Machine-learning estimates, not calculations

According to ML-estimated HSE06, the indium-silicon pair (In_B–Si_As) in cubic boron arsenide (F-43m) (remark: shallow levels aren't counted) has an acceptor level (0/−1) above Ev of 0.23 eV.
At the estimated HSE06 level, As on Ge's site next to Te on Ge's site in diamond-cubic Ge (Fd-3m) (remark: shallow levels aren't counted) shows a double donor level (+2/+1) above Ev of 0.21 eV.
At the ML-estimated HSE06 level, the nitrogen-scandium pair (N_O–Sc_Ti) in tetragonal strontium titanate (I4/mcm) (remark: shallow levels aren't counted) shows a transition level (+1/−2) above Ev of 1.68 eV.
According to ML-predicted HSE06, the aluminum-titanium pair (Al_Ge–Ti_Ge) in hexagonal germanium dioxide (remark: shallow levels aren't counted) has an acceptor level (0/−1) above Ev of 1.7 eV.
At the estimated HSE06 level, the tantalum-sodium pair (Ta_Zr–Na_i) in monoclinic zirconia (P2_1/c) (remark: shallow levels aren't counted) shows a donor level (+1/0) above Ev of 4.93 eV.
At the surrogate HSE06 level, the silver-antimony pair (Ag_Si–Sb_Si) in Si (silicon) (remark: shallow levels aren't counted) shows a donor level (+1/0) above Ev of 0.35 eV.
According to surrogate HSE06, the hafnium-nickel pair (Hf_O–Ni_i) in monoclinic hafnium oxide (remark: shallow levels aren't counted) has a double acceptor level (−1/−2) above Ev of 5.13 eV.
At the surrogate HSE06 level, the nitrogen-hydrogen pair (N_F–H_i) in fluorite calcium fluoride (remark: shallow levels aren't counted) shows a double donor level (+2/+1) above Ev of 1.92 eV.
At the ML-predicted HSE06 level, Cd on Si's site next to interstitial F in 3C-SiC (F-43m) (remark: shallow levels aren't counted) shows an acceptor level (0/−1) above Ev of 1.05 eV.
At the surrogate HSE06 level, the oxygen-vacancy pair (O_Se–Va_Se) in ZnSe (zinc selenide) (remark: shallow levels aren't counted) shows a transition level (+2/0) above Ev of 1.35 eV.
At the estimated HSE06 level, Na on Sn's site next to interstitial Ni in rutile SnO2 (P42/mnm) (remark: shallow levels aren't counted) shows a donor level (+1/0) above Ev of 1.19 eV.
According to surrogate HSE06, the arsenic-nitrogen pair (As_Hf–N_i) in monoclinic HfZrO4 (HZO) (Pc) (atomically ordered alloy) (remark: shallow levels aren't counted) has a transition level (0/−2) above Ev of 3.7 eV.
According to ML-estimated HSE06, the silver-hydrogen pair (Ag_Ge–H_i) in zinc-blende SiGe (atomically ordered alloy) (remark: shallow levels aren't counted) has a donor level (+1/0) above Ev of 0.04 eV.
At the estimated HSE06 level, B on Si's site next to Zr on Si's site in HfSiO4 (I41/amd) (remark: shallow levels aren't counted) shows a double acceptor level (−1/−2) above Ev of 6.97 eV.
At the ML-HSE06 level, La on Al's site next to interstitial H in wurtzite AlN (P63mc) (remark: shallow levels aren't counted) shows a transition level (+1/−1) above Ev of 3.5 eV.
At the estimated HSE06 level, N on O's site next to interstitial K in MgO (Fm-3m) (remark: shallow levels aren't counted) shows a transition level (+4/+2) above Ev of 0.07 eV.
According to estimated HSE06, the magnesium-silicon pair (Mg_La–Si_La) in A-type lanthanum oxide (remark: shallow levels aren't counted) has a transition level (0/−2) above Ev of 4.75 eV.
At the ML-predicted HSE06 level, the iron-nitrogen pair (Fe_Ga–N_i) in monoclinic gallium oxide (remark: shallow levels aren't counted) shows a double donor level (+2/+1) above Ev of 1.32 eV.
At the estimated HSE06 level, the carbon-potassium pair (C_Al–K_i) in corundum (alumina) (remark: shallow levels aren't counted) shows a donor level (+1/0) above Ev of 4.44 eV.
According to ML-estimated HSE06, Mg on Zn's site next to Nb on Zn's site in wurtzite ZnO (P63mc) (remark: shallow levels aren't counted) has a double donor level (+2/+1) above Ev of 2.01 eV.
At the ML-predicted HSE06 level, the beryllium-sodium pair (Be_i–Na_i) in α-quartz silica (P3_221) (remark: shallow levels aren't counted) shows a transition level (+3/+1) above Ev of 3.75 eV.
At the ML-predicted HSE06 level, the carbon-nitrogen pair (C_Zr–N_O) in zircon (ZrSiO4) (remark: shallow levels aren't counted) shows a donor level (+1/0) above Ev of 2.26 eV.
At the estimated HSE06 level, the zinc-tungsten pair (Zn_W–W_i) in 2H-tungsten diselenide (remark: shallow levels aren't counted) shows a double acceptor level (−1/−2) above Ev of 0.76 eV.
At the ML-HSE06 level, Sb on Sc's site next to Zn on Sc's site in cubic Sc2O3 (Ia-3) (remark: shallow levels aren't counted) shows a double donor level (+2/+1) above Ev of 0.57 eV.